Surrogate-model predictions

## SiC (space group F-43m), Na migration by the vacancy mechanism, 3C, on Si's site, paired with a vacancy of Si, charge +1
ML-predicted HSE06 hybrid DFT results
migration barrier: 5.89 eV